Estimates, from a fitted model

For each compound: ML-estimated workfunction [electron volts]; ML-estimated atomic volume Ω [Å³]; ML-estimated formation enthalpy [eV per atom]; ML-estimated bulk modulus B [GPa]; ML-estimated point of fusion [kelvin]
Se6Ti: 4.84 24.4 -0.51 25 757
PbBi1.3Sb0.7Te4: 5.10 32.9 -0.22 40 871
Cd2Sn: 4.18 25.5 -0.01 46 522
CoI6K2Na: 4.53 38.4 -1.10 13 656
Cr5S8: 5.38 16.68 -0.90 75 1581
Ce0.12Sr0.88B6: 2.83 10.55 -0.47 160 2679
FePRb: 2.30 24.7 -0.49 28 1150
P0.99Te0.01: 4.44 20.9 -0.02 24 880
C3Pt4: 5.26 12.72 0.27 200 1254
Ga7Pd6Te6: 4.63 21.4 -0.55 65 1037
Co0.7Al0.3: 4.62 11.68 -0.30 160 1534
La0.17Ca0.83S6: 4.93 24.8 -0.69 19 668
B6La0.18Sr0.82: 2.73 10.55 -0.45 160 2756
Ce3Ge7Li4Nd4: 3.10 23.0 -0.81 66 1582
As2Cs2NiP: 2.37 30.1 -0.54 23 1040
BaCuFO: 4.11 18.09 -2.48 63 1387
GeO (germanium monoxide): 5.52 15.04 -1.41 40 1023
TlBi0.54Sb0.46Te2: 4.75 33.3 -0.25 35 889
Cu0.9Cd0.1Bi2O4 (space group P4/ncc, tetragonal): 5.70 15.05 -1.19 60 1257
CuFPbSe: 5.09 18.57 -1.10 65 1077
RhMn2As2: 4.50 15.66 -0.41 90 1341
Mo9V2: 4.47 15.14 -0.09 240 2528
Li2Yb3Ta3CrO16: 4.90 11.90 -3.13 130 1825
Ni4Y3: 3.19 18.24 -0.44 90 1242
La0.76Sr0.24B6: 2.53 10.31 -0.50 170 2914
Pr0.4Ce0.6Ni0.79Bi1.98: 3.92 25.7 -0.66 72 1360
CdGeS4Tl2: 5.22 25.2 -0.52 28 935
CoMnO2 (space group R-3m, rhombohedral): 4.71 10.53 -1.67 160 1896
Y1.3Tm0.7C: 2.76 21.8 -0.52 77 1971
Rb2Te0.05S4.95: 4.08 29.0 -0.71 14 619
ILuS: 4.67 31.5 -1.99 25 1727
CsSnCl2.97F0.03: 5.01 33.9 -1.63 21 633